A fitted model's guesses for materials that may not exist (not first-principles results)

ML-r²SCAN+rVV10 gives Sc2Si2S7 (P21) a hole effective mass mh* of 2.25 mₑ.